Estimated by a model fitted to DFT

- θ-Al2O3, Te_O-Mn_i complex: estimated HSE06 neutral binding energy 0.43 eV
- low quartz (SiO2), complex of Sn on the Si sublattice and P substituting for O at nearest-neighbour separation: surrogate HSE06 (remark: shallow levels aren't counted) distance of the +3/+2 level below the conduction band 6.48 eV
- 3C-SiC [F-43m], Cl_C-S_Si pair: estimated HSE06 (remark: shallow levels aren't counted) +2/+1 ionization level above the VBM 1.62 eV
- wurtzite GaN, F replacing a N atom paired with Mo in place of one Ga atom: ML-predicted HSE06 (remark: shallow levels aren't counted) ε(+3/+2) referenced to the valence band edge 1.15 eV
- m-HfO2, complex of carbon on the hafnium site and a fluorine interstitial: surrogate HSE06 fixed-charge binding energy for C_Hf(+1) + F_i(+1) → C_Hf–F_i(+2) 1.1 eV
- Si [Fd-3m], +3 state of the Y_Si–V_Si complex, diamond-cubic: ML-r2SCAN migration barrier 2.32 eV
- β-Ga2O3, Ga_i defect directly beside As occupying one O site: ML-estimated HSE06 defect-pair binding energy for As_O(-1) + Ga_i(+1) → As_O–Ga_i(0) 1.16 eV
- wurtzite AlN, O interstitial beside Mg at an Al site: ML-estimated HSE06 (remark: shallow levels aren't counted) 0/-1 level below the conduction band minimum 4.34 eV
- h-BN [P63/mmc], Ni interstitial immediately neighbouring substitutional Ga on the N site: estimated HSE06 charge-conserving binding energy for Ga_N(-2) + Ni_i(0) → Ga_N–Ni_i(-2) 1.72 eV
- rutile SnO2, Te-on-O substitution adjacent to Sn substituting for O: estimated HSE06 (remark: shallow levels aren't counted) ε(+6/+4) above the valence band maximum 0.7 eV
- monoclinic ZrO2, complex of Mn on the Zr site and interstitial Co: ML-estimated HSE06 (remark: shallow levels aren't counted) 0/-1 level, VBM-referenced 3.22 eV
- rutile GeO2, one Mg atom in place of a host Ge atom and the Ca_Ge substitutional defect side by side: ML-predicted HSE06 binding energy at E_F = mid-gap -0.63 eV
- Cu2O [Pn-3m], interstitial W with charge +2, cuprite: surrogate HSE06 migration barrier 0.99 eV
- diamond, first-neighbour pair formed by interstitial O and one N atom in an interstitial position: estimated HSE06 binding energy (positive if they attract) (N_i(+1) + O_i(0) → N_i–O_i(+1)) 2.86 eV
- wurtzite ZnO, I_O-C_i complex: surrogate HSE06 binding energy (attraction positive) for I_O(+1) + C_i(+2) → I_O–C_i(+3) -1.11 eV
- zinc-blende GaAs, substitutional Mn on the Ga sublattice beside C on the As site: ML-predicted HSE06 (remark: shallow levels aren't counted) energy of the -1/-2 transition above the valence band top 0.75 eV
- WSe2 [P63/mmc], P interstitial in charge state -1, bulk 2H: estimated r2SCAN activation energy for migration 1.19 eV
- bulk 2H-MoS2, Cl on S's site next to Hf on Mo's site: ML-HSE06 binding energy for E_F pinned at mid-gap 1.37 eV
- bixbyite Y2O3, Cl interstitial next to substitutional F on the O site: estimated HSE06 binding energy for F_O(-1) + Cl_i(-1) → F_O–Cl_i(-2) 0.42 eV
- IGZO [P2/m, No. 10], interstitial vanadium neighboring interstitial Cr, ordered mixed crystal: ML-predicted HSE06 (remark: shallow levels aren't counted) (3+/2+) defect level above the top of the valence band 1.99 eV
- alpha-BeO, Te on O's site next to interstitial K: ML-predicted HSE06 stabilization energy of the pair in Te_O(+1) + K_i(+1) → Te_O–K_i(+2) -0.29 eV
- Y3Al5O12 [Ia-3d], interstitial W atom, q = 0, garnet: ML-HSE06 energy barrier for diffusion (excluding formation) 1.24 eV
- HfZrO4 [Pc], Sc at a site normally held by Hf adjacent to a vacant Zr site, an ordered alloy: ML-predicted HSE06 binding energy of the -1 complex 0.35 eV
- La2O3 [P-3m1], Cu migration by the vacancy mechanism, hexagonal, on La's site, paired with a vacancy of La, charge -4: estimated HSE06 rate-limiting migration barrier 1.62 eV
- CaF2 [Fm-3m], interstitial Re atoms with charge +2, fluorite-type: ML-estimated r2SCAN migration barrier 2.34 eV